Input parameters for Rb3NbO4: ML-estimated optical refractive index = 1.65
Mg0.96Cu0.04F2's room-temperature ML-estimated refractive index n is 1.36.
A: NiH7C2Se3NO8 has an ML-estimated refractive index of 1.8.
RbTbO2 features an ML-estimated refractive index n of 1.88.